Sc3Mo (space group P63/mmc)
functional: ML-r²SCAN
hydrostatic bulk modulus: 77 GPa

Pt$_{21}$Ti$_{2}$B$_{6}$ (space group P6$_{3}$/mmc)
functional: ML-r²SCAN
hydrostatic bulk modulus: 253 GPa

AlCsTe$_{2}$ (space group C2/m)
functional: ML-r2SCAN+rVV10
hydrostatic bulk modulus: 12 GPa

PuNi2 (space group Fd-3m)
functional: ML-r²SCAN
hydrostatic bulk modulus: 129 GPa

GaCoNd (space group Pnma)
functional: ML-r²SCAN
hydrostatic bulk modulus: 70 GPa

PdMg$_{11}$Ca (space group C2/m)
functional: ML-r²SCAN
hydrostatic bulk modulus: 42 GPa

NiTiMg (space group P4/nmm)
functional: ML-r²SCAN
hydrostatic bulk modulus: 81 GPa

Ba2PtAuSn4 (space group Amm2)
functional: ML-r²SCAN
hydrostatic bulk modulus: 58 GPa

Sn$_{2}$LaGeSi (space group I4mm)
functional: ML-r²SCAN
hydrostatic bulk modulus: 63 GPa

Ta$_{5}$S$_{8}$ (space group C2/m)
functional: ML-r2SCAN+rVV10
hydrostatic bulk modulus: 78 GPa

TiThN$_{2}$ (space group P6$_{3}$/mmc)
functional: ML-r²SCAN
hydrostatic bulk modulus: 207 GPa

Ag16GeSb8Pd7 (space group P-6m2)
functional: ML-r²SCAN
hydrostatic bulk modulus: 103 GPa

Ba4Mg3FeF18 (space group Pmmm)
functional: ML-r²SCAN
hydrostatic bulk modulus: 63 GPa

AlPd$_{2}$Ba$_{5}$O$_{11}$ (space group Pnma)
functional: ML-r²SCAN
hydrostatic bulk modulus: 87 GPa

RhK$_{2}$CaF$_{8}$ (space group P2/m)
functional: ML-r²SCAN
hydrostatic bulk modulus: 34 GPa

CoNbBa$_{2}$ (space group R3m)
functional: ML-r2SCAN+rVV10
hydrostatic bulk modulus: 21 GPa